These calculated values have been blurred a little, so none is exact

formula, system, method, remark, transition level above valence band (+2/+1) [eV]
baddeleyite-type hafnium(IV) oxide, Y_Hf-Lu_Hf pair, approximate HSE06, the host may rearrange around Lu_Hf–Y_Hf(+2); the host may rearrange around Lu_Hf–Y_Hf(+1), 0.65